Surrogate-model predictions

formula; method; remark; work of separation [J/m²]
Ni2Si(001)/CuGaO2(01-12) stack; ML-estimated r2SCAN+rVV10; this method failed a lab check: work of separation; 1.45
V3Si(100)/Mg(10-10) stack; ML-estimated r2SCAN+rVV10; -; 2.19
Mo3Ge(100)/TmAu(100) stack; ML-estimated r2SCAN+rVV10; -; 3.76
TiSi2(021) [Cmcm]/Ni2Ge(100) stack; ML-estimated r2SCAN+rVV10; -; 2.98
Pm-3m LaZn(111) on I4/mcm TiSb2(112); ML-estimated r2SCAN+rVV10; -; 2.31
Ta2Ni(110)/Ba2ZrO4(001) stack; ML-estimated r2SCAN+rVV10; this method failed a lab check: work of separation; 1.99
TbHg(100)/Ba3TiS5(001) stack; ML-estimated r2SCAN+rVV10; this method failed a lab check: work of separation; 1.37
MgGeN2(100)/HgCdO2(11-1) stack; ML-estimated r2SCAN+rVV10; -; 1.46
Pb(001) bonded to anti-anatase-structured Mo2N(100); ML-estimated r2SCAN+rVV10; this method has passed no lab check, and failed one on pairs that react; 1.65
Fd-3m ZnGa2O4(100) on Fm-3m SrO(100); ML-estimated r2SCAN+rVV10; -; 1.25
AlTi4N3(0001)/PbSe(100) stack; ML-estimated r2SCAN+rVV10; this method failed a lab check: work of separation; 3.11
V2B3(010)/Ni3Si(110) stack; ML-estimated r2SCAN+rVV10; -; 5.16